Machine-learning estimates, not calculations

crystal  space group  case  method  result
zinc-blende ZnSe  -  arsenic on the selenium site next to a hydrogen interstitial  ML-HSE06  energy gain upon As_Se(-1) + H_i(+1) → As_Se–H_i(0) 1.29 eV
cubic Y2O3  Ia-3  Si on Y's site next to interstitial Ni  ML-HSE06  binding energy (positive if they attract) (Si_Y(-1) + Ni_i(-1) → Si_Y–Ni_i(-2)) 1.67 eV
alpha-Ge  -  nearest-neighbour configuration of one Cr atom in an interstitial position and the Pt-on-Ge substitution  estimated HSE06  energy gain upon Pt_Ge(0) + Cr_i(+1) → Pt_Ge–Cr_i(+1) 1.02 eV
4H-SiC  P63mc  nearest-neighbor pair of an O_i interstitial and substitutional In on the Si sublattice  ML-predicted HSE06  binding energy of the complex formed via In_Si(0) + O_i(+1) → In_Si–O_i(+1) 0.91 eV
sphalerite ZnTe  -  Sb on Zn's site next to interstitial Na  surrogate HSE06  stabilization energy of the pair in Sb_Zn(-1) + Na_i(+1) → Sb_Zn–Na_i(0) 0.61 eV
diamond cubic Si  -  complex of a missing Si atom and a Cr atom at an interstitial site  ML-predicted HSE06  binding energy (positive if they attract) (v_Si(-2) + Cr_i(+1) → v_Si–Cr_i(-1)) 2.68 eV
zircon, ZrSiO4  -  complex of one K atom in place of a host Zr atom and a single Re atom replacing Zr at nearest-neighbour separation  ML-HSE06  energy gain upon K_Zr(-3) + Re_Zr(+2) → K_Zr–Re_Zr(-1) 1.95 eV
cubic GaP  -  S on P's site next to interstitial Na  ML-estimated HSE06  charge-neutral pair binding energy -0.04 eV
zinc-blende GaAs  -  Ga atom occupying an As site paired with substitutional Mo on the Ga sublattice  ML-HSE06  binding energy (positive if they attract) (Ga_As(-2) + Mo_Ga(+1) → Ga_As–Mo_Ga(-1)) 1.45 eV
bixbyite In2O3  Ia-3  Ca on In's site next to O on In's site  estimated HSE06  binding energy of the complex formed via Ca_In(0) + O_In(+2) → Ca_In–O_In(+2) 1.27 eV
w-AlN  -  W on the Al site beside substitutional S on the N sublattice  estimated HSE06  fixed-charge binding energy (q = 0) 1.49 eV
α-Al2O3  R-3c  first-neighbour pair formed by K at a site normally held by Al and one Be atom in place of a host Al atom  ML-estimated HSE06  binding energy (positive if they attract) (Be_Al(+1) + K_Al(0) → Be_Al–K_Al(+1)) 2.14 eV
2H-MoS2  P63/mmc  complex of Ca on the Mo site and a Si atom occupying a S site  estimated HSE06  binding energy associated with Ca_Mo(0) + Si_S(0) → Ca_Mo–Si_S(0) 1.48 eV
β-Ga2O3  -  1NN complex of substitutional Li on the Ga site with Lu on the Ga sublattice  ML-HSE06  binding energy (Fermi level at the conduction band's bottom) 0.19 eV
rutile GeO2  P42/mnm  vacancy of Ge next to interstitial Co  ML-predicted HSE06  charge-neutral pair binding energy 7.28 eV
crystalline InGaZnO4, with Ga and Zn ordered in rows  -  Mg on the Zn sublattice adjacent to substitutional Ta on the Ga site  ML-HSE06  complex binding energy with E_F at mid-gap 0.07 eV
HfZrO4  Pc  Ga-on-Hf substitution directly beside one Ge atom in place of a host Hf atom, an ordered alloy  ML-estimated HSE06  complex binding energy, Ga_Hf(-1) + Ge_Hf(0) → Ga_Hf–Ge_Hf(-1) 0.32 eV
anatase TiO2  -  Ga on O's site next to interstitial Cl  ML-HSE06  charge-neutral pair binding energy 0.75 eV
alpha-quartz SiO2  P3221  K replacing a Si atom paired with a vacancy on the Si site  estimated HSE06  binding energy (positive if they attract) (K_Si(-3) + v_Si(-2) → K_Si–v_Si(-5)) -0.02 eV
diamond  -  nearest-neighbour configuration of an extra C atom between lattice sites and the Br-on-C substitution  estimated HSE06  binding energy for Br_C(+1) + C_i(0) → Br_C–C_i(+1) 4.99 eV
wurtzite GaN  -  nearest-neighbour pair of C at an interstitial site and Zn substituting for Ga  ML-HSE06  charge-conserving binding energy for Zn_Ga(-1) + C_i(0) → Zn_Ga–C_i(-1) 0.51 eV
wurtzite ZnO  -  complex of a P atom occupying an O site and a Be atom at an interstitial site  estimated HSE06  binding energy (positive if they attract) (between neutral defects) 2.63 eV
MgO  Fm-3m  Mn interstitial beside a F atom occupying an O site  ML-estimated HSE06  complex binding energy for total charge +2 -0.3 eV
hexagonal La2O3  -  vanadium interstitial defect neighboring La-site W  ML-estimated HSE06  association energy (> 0 is attractive) for W_{La}^2- + vanadium_{i}^0 → (W_{La}–vanadium_{i})^2- 2.05 eV
tetragonal SnO  -  Al_Sn-Na_Sn pair  ML-estimated HSE06  charge-conserving binding energy for Al_Sn(+1) + Na_Sn(-1) → Al_Sn–Na_Sn(0) 0.37 eV
m-HfO2  -  nitrogen interstitial beside a copper atom occupying a hafnium site  estimated HSE06  binding energy in the neutral charge state 4.3 eV
orthorhombic Si2N2O  -  W on Si's site next to interstitial H  ML-estimated HSE06  binding energy evaluated at the valence band's top -1.17 eV
zinc-blende InP  -  complex of substitutional Li on the In sublattice and a P atom at an interstitial site  ML-estimated HSE06  binding energy when E_F lies at the valence band's top 2.68 eV
antiferrodistortive SrTiO3  -  Mn_Ti-V_Ti pair  ML-estimated HSE06  binding energy (positive if they attract) (Mn_Ti(0) + v_Ti(0) → Mn_Ti–v_Ti(0)) 0.19 eV
monoclinic ZrO2  -  Ca_Zr-Cr_i pair  ML-estimated HSE06  binding energy (positive if they attract) (between neutral defects) 5.47 eV